All values below are estimates from a machine-learned model of what the named method would give, not calculations or measurements. Some random noise has been added.

For Ag (111)/Ta3N5 (110) with N at 0.62 monolayer coverage between film and substrate (remark: not checked against measurements), estimated r2SCAN meta-GGA gives the relaxed separation work (lower of the values for leaving the impurity on the film or on the substrate) as about 0.0 J/m^2.
The estimated r2SCAN meta-GGA data give the relaxed separation work (lower of the values for leaving the impurity on the film or on the substrate) for Cr (110) bonded to Pb-terminated PbTiO3 (100) with a sheet density of 1.2e15 B atoms per cm² in between (remark: not checked against measurements) as 1.2 J/m^2.
Estimated interfacial work of separation (both surfaces relaxed, impurity retained by the one that binds it more strongly) for Pd (001) on Y2SiO5 (-111) with C impurities at 1.1e15 cm⁻² between them (remark: not checked against measurements) (estimated r2SCAN meta-GGA): 0.6 J/m^2.
Note on CuAu (101) in contact with Ta2C (01-11) across an interface containing Cl at 0.88 monolayer coverage (remark: not checked against measurements): work of adhesion (energy per area to part the interface into relaxed surfaces, leaving the impurity where the energy is lower) with estimated r2SCAN meta-GGA is 1.1 J/m^2.
Estimated r²SCAN+rVV10 | the interface between Sn (100) and SnO (001) containing a sheet density of 7.0e14 F atoms per cm² (remark: this method failed a lab check: a work of adhesion's change between two substrates) | relaxed interfacial work of separation | 0.65 J/m^2
Density functional theory with estimated r2SCAN meta-GGA puts the interfacial work of separation for Ir (111)/baddeleyite-type HfO2 (111) with Cl at 0.13 monolayer coverage between film and substrate (remark: not checked against measurements) at 0.1 J/m^2.
Question: For an interface holding H at a dose of 3.2e14 cm^-2 between Ru (0001) and B-terminated ScB2 (11-21) (remark: not checked against measurements), what is the work of separation (relaxed, with the impurity staying on whichever surface gives the lower energy) in estimated r2SCAN meta-GGA? Answer: 3.5 J/m^2.
In the estimated r2SCAN meta-GGA description of the TiAl (101)-on-Hf-terminated SrHfO3 (101) interface carrying 9.8e14 atoms/cm² of Cr (remark: not checked against measurements), the separation energy per unit area (after relaxation, impurity kept on the side that minimizes the energy) is 1.5 J/m^2.
We consider Ta-terminated Ta2N (10-11) coated with Sr (111), with 9.4 atoms/nm² of B at the boundary (remark: this method has passed no lab check, and failed one on pairs that react), for which the estimated r²SCAN+rVV10 relaxed separation work (lower of the values for leaving the impurity on the film or on the substrate) is about 3.1 J/m^2.
The estimated r²SCAN+rVV10 relaxed work of separation for the interface between Pd (001) and PdCoO2 (01-12) containing 1.2e15 atoms/cm² of S (remark: this method has passed no lab check, and failed one on pairs that react) is 1.22 J/m^2.
With estimated r2SCAN meta-GGA, the relaxed work of adhesion for In (101) on Nb-terminated Nb2AlC (0001) with B impurities at 5.3e14 cm⁻² between them (remark: not checked against measurements) is 2.6 J/m^2.
Density functional theory with estimated r²SCAN+rVV10 puts the relaxed interfacial work of separation for the Au (001)-on-TaN-terminated Ta2N (10-11) interface carrying 2.1e14 S atoms per square centimetre (remark: this method has passed no lab check, and failed one on pairs that react) at about 1.78 J/m^2.
In this work, the impurity-modified work of separation for the TiN (001)/Nb2O5 (111) interface with 7.9 atoms/nm² of F (remark: this method failed a lab check: a work of adhesion's change between two substrates) at the estimated r²SCAN+rVV10 level is 0.9 J/m^2.
The short answer is that the estimated r²SCAN+rVV10 work of separation (relaxed, with the impurity staying on whichever surface gives the lower energy) for the K (110)-on-Si-terminated La2SiO5 (010) interface carrying O at 11.3 atoms per nm² (remark: this method failed a lab check: a work of adhesion's change between two substrates) is 0.38 J/m^2.
The estimated r²SCAN+rVV10 data give the relaxed work of separation (impurity left on the energetically preferred surface) for Pt (111) deposited over 10.1 atoms/nm² of H on CaF2 (111) (remark: this method failed a lab check: a work of adhesion's change between two substrates) as 0.4 J/m^2.
Based on estimated r2SCAN meta-GGA, the relaxed work of separation (impurity left on the energetically preferred surface) for the Au (001)/Nb2C (01-12) junction incorporating O at a coverage of 0.43 ML (remark: not checked against measurements) is estimated at 1.0 J/m^2.
At the estimated r2SCAN meta-GGA level, the relaxed separation work for the interface between AgMg (110) and ZnTiO3 (0001) containing S at an areal density of 9.0 nm^-2 (remark: not checked against measurements) is about 1.4 J/m^2.
Density functional theory with estimated r2SCAN meta-GGA puts the work of separation for the In (101)/β-gallia-type Al2O3 (100) interface after the addition of a sheet density of 1.2e15 O atoms per cm² (remark: not checked against measurements) at 0.8 J/m^2.
